monolayer ZrSe₂ supported on TiC(100) | ML-r²SCAN+rVV10 with HSE06 band edges (remark: this method failed a lab check) | n-type SBH 0.25 eV
monolayer WSe₂ supported on Cu(110) | ML-r²SCAN+rVV10 with HSE06 band edges (remark: this method failed a lab check) | n-type SBH 0.63 eV